Throughout this document, values are a machine-learned model's estimates of what the named functional would produce, not calculations or measurements. Some random noise has been added.

For reference, the ML-estimated HSE06 neutral-pair binding energy for S on the As sublattice with H at an interstitial site as its nearest neighbour in GaAs is about 0.6 eV.
Entry for a pair of adjacent defects in anatase TiO2 comprising the Ni interstitial and substitutional Te on the O site: ML-estimated HSE06 binding energy (neutral pair relative to its separate neutral parts, positive if bound) = -0.2 eV.
For the pair binding strength (energy by which the neutral pair lies below its separate neutral constituents) for Ca on the B sublattice and the Hf_i defect in adjacent positions in the BAs lattice, the ML-estimated HSE06 value is 3.0 eV.
Turning to a pair of adjacent defects in zinc-blende GaSb comprising Al substituting for Ga and the Ga vacancy, the ML-estimated HSE06 pairing energy (isolated neutral defects minus neutral pair, positive if bound) amounts to about 0.1 eV.
Estimated pair binding strength (energy by which the neutral pair lies below its separate neutral constituents) for As at a site normally held by O as a nearest neighbour of a single Cu atom replacing Hf in monoclinic HfO2 (ML-estimated HSE06): 4.2 eV.
In the case of Cd at a site normally held by Hf as a nearest neighbour of the N interstitial in HfSiO4, the pair dissociation energy (energy needed to split the neutral pair into isolated neutral defects) from ML-estimated HSE06 is about 2.5 eV.
Checked the ML-estimated HSE06 pair binding energy (neutral charge states, negative if unbound) for a complex of La on the Zn sublattice and N at an interstitial site at nearest-neighbour separation in wurtzite ZnO and got 2.0 eV.
ML-estimated HSE06 puts the binding energy (cost of moving the two defects far apart, all species neutral) for the Pt_i defect immediately neighbouring B occupying one Ga site in GaP (F-43m) at 0.8 eV.
This section concerns Sb occupying one W site as a nearest neighbour of Ta on the W sublattice in monolayer WS2, whose defect binding energy (pair and separate parts all uncharged, positive means bound) in ML-estimated HSE06 is 0.8 eV.
Question: For interstitial Co immediately neighbouring As on the Al sublattice in α-Al2O3, what is the complex binding energy (sum of the two neutral formation energies minus that of the neutral pair) in ML-estimated HSE06? Answer: 2.1 eV.
In this work, the neutral-pair binding energy (positive when the pair is more stable than its separate neutral parts) for a defect pair in bixbyite In2O3 with an interstitial Nb atom next to the Na_In substitutional defect at the ML-estimated HSE06 level is 5.89 eV.
According to ML-estimated HSE06, the binding energy (neutral pair relative to its separate neutral parts, positive if bound) for a complex of the F-on-O substitution and a single Ge atom replacing La at nearest-neighbour separation in hexagonal La2O3 equals about 1.0 eV.
